Crystal & Symmetry & Method & Result \\
\hline
RbFe(HCO$_3$)$_2$ & No. 186 & ML-r²SCAN+U & specific isochoric heat capacity c$_v$ at T = 298 K 0.67 J/g·K \\
GaSb$_3$S$_6$ & No. 11 & ML-r²SCAN+rVV10 and r²SCAN & wavenumber ν̃ of the most intense IR line 174 1/cm \\
Ga$_2$AgMg$_3$ & No. 123 & ML-r²SCAN & Im(ε) at 633 nm 9 \\
GdAuF6 & I212121 & ML-r²SCAN & mean atomic volume 16 Å3/atom \\